Within ML-r²SCAN with HSE06's shift, amorphous Zn26Si17Te57 (remark: a learned potential made the glass; this method failed a lab check) is found to have a predicted Tauc-plot optical bandgap of 1.27 eV. Within ML-r²SCAN with HSE06's shift, amorphous LaSiZnOx (La:Si:Zn = 90:7:3) (remark: a learned potential made the glass; this method failed a lab check) is found to have a predicted Tauc-plot optical bandgap of 4.95 eV. Within ML-r²SCAN with HSE06's shift, amorphous Sn–As–Sb–Te (11 at.% Sn, 18 at.% As, 30 at.% Sb and 41 at.% Te) (remark: a learned potential made the glass; this method failed a lab check) is found to have a predicted Tauc-plot optical bandgap of 0.40 eV. amorphous Ta0.62K0.38Ox was studied in ML-r²SCAN with HSE06's shift (remark: a learned potential made the glass; this method failed a lab check), where its predicted Tauc-plot optical bandgap equals 4.79 eV. amorphous Al0.55W0.4Hf0.05Ox was studied in ML-r²SCAN with HSE06's shift (remark: a learned potential made the glass; this method failed a lab check), where its predicted Tauc-plot optical bandgap equals 4.32 eV. Within ML-r²SCAN with HSE06's shift, amorphous Al79Zr21 oxynitride with 66% N (remark: a learned potential made the glass; this method failed a lab check) is found to have a predicted Tauc-plot optical bandgap of 3.62 eV. amorphous Si0.57P0.33Sr0.1Ox was studied in ML-r²SCAN with HSE06's shift (remark: a learned potential made the glass; this method failed a lab check), where its predicted Tauc-plot optical bandgap equals 7.35 eV. amorphous Si74Hf26 oxynitride with 16% N was studied in ML-r²SCAN with HSE06's shift (remark: a learned potential made the glass; this method failed a lab check), where its predicted Tauc-plot optical bandgap equals 5.04 eV. amorphous Si-Zr-Ca-O-N (cation ratio Si:Zr:Ca = 69:25:6, N/(N+O) = 0.56) was studied in ML-r²SCAN with HSE06's shift (remark: a learned potential made the glass; this method failed a lab check), where its predicted Tauc-plot optical bandgap equals 3.69 eV. Within ML-r²SCAN with HSE06's shift, amorphous Al54Au29Ta17 oxide (remark: a learned potential made the glass; this method failed a lab check) is found to have a predicted Tauc-plot optical bandgap of 4.05 eV. Within ML-r²SCAN with HSE06's shift, amorphous Ta–P–Se–S (11 at.% Ta, 7 at.% P, 72 at.% Se and 10 at.% S) (remark: a learned potential made the glass; this method failed a lab check) is found to have a predicted Tauc-plot optical bandgap of 1.49 eV. amorphous B0.35Sn0.29In0.27Hf0.09Ox was studied in ML-r²SCAN with HSE06's shift (remark: a learned potential made the glass; this method failed a lab check), where its predicted Tauc-plot optical bandgap equals 3.38 eV. Within ML-r²SCAN with HSE06's shift, amorphous magnesium barium oxide (Ba/(Mg+Ba) = 0.31) (remark: a learned potential made the glass; this method failed a lab check) is found to have a predicted Tauc-plot optical bandgap of 4.21 eV. Within ML-r²SCAN with HSE06's shift, amorphous Si0.61B0.35Al0.04Ox (remark: a learned potential made the glass; this method failed a lab check) is found to have a predicted Tauc-plot optical bandgap of 8.08 eV. amorphous Ta-Lu-O-N (cation ratio Ta:Lu = 87:13, N/(N+O) = 0.31) was studied in ML-r²SCAN with HSE06's shift (remark: a learned potential made the glass; this method failed a lab check), where its predicted Tauc-plot optical bandgap equals 3.49 eV. Within ML-r²SCAN with HSE06's shift, amorphous Ca18Ge23Se59 (remark: a learned potential made the glass; this method failed a lab check) is found to have a predicted Tauc-plot optical bandgap of 1.96 eV.